{"compound": "Cs6Re3S4I3Cl19", "space_group": "P-1", "method": "ML-r2SCAN+rVV10", "me* [m0]": 17.6}
{"compound": "triclinic calcium manganese cadmium sulfide CaMn2CdS6", "space_group": "#2", "method": "ML-r2SCAN+U", "me* [m0]": 1.25}
{"compound": "rhombohedral Hg2Pb(IO3)6", "space_group": "#148", "method": "ML-DFT (r2SCAN)", "me* [m0]": 1.51}
{"compound": "B6H5Br", "space_group": "P43212", "method": "ML-r2SCAN+rVV10", "me* [m0]": 1.90}
{"compound": "hexagonal Fe2Cu4Bi3Rh3O16", "space_group": "#194", "method": "ML-r2SCAN+U", "me* [m0]": 5.5}
{"compound": "monoclinic Cu4Sn3RuO16F4", "space_group": "#7", "method": "ML-DFT (r2SCAN)", "me* [m0]": 2.8}
{"compound": "K11In(PO4)4", "space_group": "P1", "system": "carriers: both", "method": "ML-HSE06 with spin-orbit coupling where it matters, over all directions", "me* [m0]": 1.15}
{"compound": "triclinic radium gallium oxide RaGa12O19", "space_group": "#1", "method": "ML-DFT (r2SCAN)", "me* [m0]": 0.29}
{"compound": "Sr2CrAsO6", "space_group": "P21/m", "method": "ML-r2SCAN+U", "me* [m0]": 0.68}
{"compound": "triclinic manganese palladium platinum oxide Mn4Pd3Pt9O32", "space_group": "#2", "method": "ML-DFT (r2SCAN)", "me* [m0]": 2.76}
{"compound": "AgBe2GaS4", "space_group": "I-42m", "method": "ML-r2SCAN+rVV10", "me* [m0]": 0.46}
{"compound": "C13H20N2O5", "space_group": "C2/c", "method": "ML-r2SCAN+rVV10", "me* [m0]": 8.0}
{"compound": "hexagonal ordered ZrI0.5Cl1.5", "space_group": "#187", "method": "ML-r2SCAN+rVV10", "me* [m0]": 0.88}
{"compound": "monoclinic Li3Ca3Tl3Re4O23", "space_group": "#7", "method": "ML-DFT (r2SCAN)", "me* [m0]": 1.51}
{"compound": "Cs4IBr3", "space_group": "Cmmm", "method": "ML-r2SCAN+rVV10", "me* [m0]": 0.39}
{"compound": "orthorhombic MnV2O6·2H2O", "space_group": "#62", "method": "ML-r2SCAN+U", "me* [m0]": 7.5}
{"compound": "monoclinic PdP2O6", "space_group": "#15", "method": "ML-DFT (r2SCAN)", "me* [m0]": 6.5}
{"compound": "orthorhombic YLiSeS", "space_group": "#35", "method": "ML-DFT (r2SCAN)", "me* [m0]": 0.52}
{"compound": "monoclinic CoV(PO4)2", "space_group": "#11", "method": "ML-r2SCAN+U", "me* [m0]": 7.5}
{"compound": "MoWSe2Cl14O2", "space_group": "P-1", "method": "ML-r2SCAN+U+rVV10", "me* [m0]": 11.9}
{"compound": "trigonal RbU(PO4)2", "space_group": "#164", "method": "ML-r2SCAN+U", "me* [m0]": 3.1}
{"compound": "triclinic C13H12Br2O6S", "space_group": "#2", "method": "ML-r2SCAN+rVV10", "me* [m0]": 7.1}
{"compound": "hexagonal CaScB3F14", "space_group": "#176", "method": "ML-DFT (r2SCAN)", "me* [m0]": 31}
{"compound": "monoclinic V7Sb9Se24", "space_group": "#5", "method": "ML-r2SCAN+rVV10", "me* [m0]": 2.8}
{"compound": "monoclinic Al2HfN2S2", "space_group": "#4", "method": "ML-DFT (r2SCAN)", "me* [m0]": 0.84}
{"compound": "triclinic Na2Co5B4Sb6O27", "space_group": "#2", "method": "ML-r2SCAN+U", "me* [m0]": 0.47}
{"compound": "orthorhombic calcium bismuth selenide CaBi2Se4", "space_group": "#63", "method": "ML-r2SCAN+rVV10", "me* [m0]": 0.238}
{"compound": "monoclinic vanadium magnesium bromide V3MgBr7", "space_group": "#8", "method": "ML-r2SCAN+U+rVV10", "me* [m0]": 4.3}
{"compound": "Li2MgCd4SiTe8", "space_group": "I-4m2", "method": "ML-r2SCAN+rVV10", "me* [m0]": 0.206}
{"compound": "orthorhombic LaCuGeSe3", "space_group": "#63", "method": "ML-DFT (r2SCAN)", "me* [m0]": 0.47}
{"compound": "trigonal cesium calcium indium bromide CsCaInBr6", "space_group": "#149", "method": "ML-r2SCAN+rVV10", "me* [m0]": 0.93}
{"compound": "Mg3Te2S", "space_group": "I4/mcm", "method": "ML-r2SCAN+rVV10", "me* [m0]": 0.32}